# Neural-network predictions for possibly hypothetical materials

| crystal | symmetry | case | functional | remark | result |
|---|---|---|---|---|---|
| Fe2P | Pnma | neutral P vacancy, P-rich | ML-r²SCAN | - | E_form 2.52 eV |
| amorphous Lu0.8Si0.2O1.6 on Ge | - | - | ML-r2SCAN with hybrid band edges | a learned potential made the glass; this method failed a lab check | conduction band offset (Lu0.8Si0.2O1.6 relative to Ge) 3.01 eV |
| triclinic La2W2O9 | - | Nb substitutional on La (NbLa) | ML-r2SCAN with HSE06 band edges | further charges may be stable | transition level ε(+/0) measured from the VBM 3.76 eV |
| Ga2Sn2O7 | Fd-3m | - | ML-r²SCAN | - | shear modulus 80 GPa |
| crystalline Sr/a-Al2O3, interfacial oxygen 7 nm⁻² | - | - | ML-r²SCAN | a learned potential made the glass | ideal work of separation with unrelaxed surfaces 2.42 J m⁻² |
| MoSi | P2_13, cubic | - | ML-r²SCAN | - | electron effective mass m* 0.95 mₑ |
| Cu3Se2 on GaSb(001) | - | - | ML-r2SCAN with HSE06 band edges | this method failed a lab check | electron barrier height 0.48 eV |
| NaAg7Pb2Se8 | P-1, triclinic | - | ML-r2SCAN+rVV10 | - | effective mass (holes) 0.90 mₑ |
| MgIrSiN | P4/nmm | - | ML-HSE06 | - | estimated band-gap energy 0.00 eV |
| Pb2CuUSe6 | R3, rhombohedral | - | ML-HSE06 | - | estimated band-gap energy 0.95 eV |
| Ca2Cu2In15 | R-3m, rhombohedral | Cu–In antisite pair, charge: 0 | ML-r²SCAN | - | antisite pair formation energy (nearby sites) 0.22 eV |
| LaRh2Hg3 | P6/mmm, hexagonal | (21-30) face | ML-r²SCAN | - | γ_surf 0.90 J m⁻² |
| LiBiZrS4 | Imma | - | ML-r²SCAN | - | static εr 39.4 |
| a-SiO2/(Pr,Gd)Ox/a-HfO2 (Pr:Gd = 50:50 in the interlayer) | - | - | ML-r²SCAN | a learned potential made the glass; this method failed a lab check; the HfO2 is largely crystalline | ΔVT -0.547 V |
| Na3Sc2NpSe6 | C2/m, monoclinic | - | ML-r²SCAN | - | ΔEf -1.81 eV/atom |
| amorphous Mg36Al32Si32 oxide | - | - | ML-r²SCAN | a learned potential made the glass | estimated Eg (with band tails) 4.16 eV |